Machine-learning estimates, not calculations

Calculations on R-3m NaTmS2(10-14) on F-43m AlP(110) with ML-r2SCAN+rVV10 yield an ideal work of separation of 0.86 J m⁻².

With ML-r2SCAN+rVV10, we obtain for CaS(100) on a RuSb₂(010) substrate an ideal work of separation of 0.38 J m⁻².

With ML-r2SCAN+rVV10, we obtain for MoSi₂(001) on a BaNbO₃(100) substrate an ideal work of separation of 1.85 J m⁻².

Calculations on TiB₂(0001) on a Pd₃S(001) substrate with ML-r2SCAN+rVV10 yield an ideal work of separation of 4.76 J m⁻².

With ML-r2SCAN+rVV10, we obtain for WC(10-10) on a Bi₂Ru₂O₇(100) substrate an ideal work of separation of 1.61 J m⁻².

With ML-r2SCAN+rVV10, we obtain for P63/mmc Er(0001) on P4/mmm NbRu(111) an ideal work of separation of 4.15 J m⁻².

With ML-r2SCAN+rVV10, we obtain for CoAl(110) on top of β-silicon nitride-type Si₃N₄(0001) (remark: this method failed its lab check) an ideal work of separation of 2.27 J m⁻².

With ML-r2SCAN+rVV10, we obtain for Hf(10-10) on a ZrRu(100) substrate an ideal work of separation of 5.58 J m⁻².

With ML-r2SCAN+rVV10, we obtain for YbHg(110) on a HoTl(110) substrate an ideal work of separation of 2.03 J m⁻².

Calculations on P3221 SiO2(10-11) on Fm-3m Mg2Sn(110) with ML-r2SCAN+rVV10 yield an ideal work of separation of 2.3 J m⁻².

Calculations on Fe(110) on a CoGa(110) substrate with ML-r2SCAN+rVV10 yield an ideal work of separation of 4.71 J m⁻².

With ML-r2SCAN+rVV10, we obtain for WC(10-10) on a Hf₂Ge(101) substrate an ideal work of separation of 3.83 J m⁻².

Calculations on Cu₃Al(021) on a ThIr₅(10-10) substrate with ML-r2SCAN+rVV10 yield an ideal work of separation of 4.28 J m⁻².

Calculations on AlTi₄N₃(0001) on a hexagonal Si₃N₄(10-10) substrate with ML-r2SCAN+rVV10 (remark: this method failed a lab check: work of separation) yield an ideal work of separation of 4.11 J m⁻².

Calculations on Nb₃Sn(110) on a V₂B₃(010) substrate with ML-r2SCAN+rVV10 yield an ideal work of separation of 5.12 J m⁻².

With ML-r2SCAN+rVV10, we obtain for La(111) on top of BeAl₂O₄(101) (remark: this method failed a lab check: a work of adhesion's change between two substrates) an ideal work of separation of 1.76 J m⁻².

With ML-r2SCAN+rVV10, we obtain for InTe(111) on a ZnAl₂O₄(111) substrate (remark: this method failed a lab check: work of separation) an ideal work of separation of 1.7 J m⁻².

Calculations on I-42d CdSnP2(110) on R-3m NaInSe2(11-20) with ML-r2SCAN+rVV10 yield an ideal work of separation of 0.98 J m⁻².

Calculations on MgO(100) on a RbN₃(112) substrate with ML-r2SCAN+rVV10 yield an ideal work of separation of 0.48 J m⁻².

With ML-r2SCAN+rVV10, we obtain for Ir₂Si(001) on a MoN(10-11) substrate an ideal work of separation of 3.42 J m⁻².

Calculations on Cmcm Pd3S(110) on Pnma Rb2ZnCl4(010) with ML-r2SCAN+rVV10 (remark: this method failed a lab check: work of separation) yield an ideal work of separation of 0.58 J m⁻².

Calculations on HoTe(100) on a Cu₂ZnGeTe₄(001) substrate with ML-r2SCAN+rVV10 (remark: this method failed a lab check: work of separation) yield an ideal work of separation of 1.15 J m⁻².

With ML-r2SCAN+rVV10, we obtain for P21/m TiS3(001) on Fm-3m SrF2(110) an ideal work of separation of 0.27 J m⁻².

Calculations on MoGe₂(001) on an AlGaN₂(100) [wurtzite (11-20)] substrate with ML-r2SCAN+rVV10 (remark: this method failed a lab check: work of separation) yield an ideal work of separation of 1.83 J m⁻².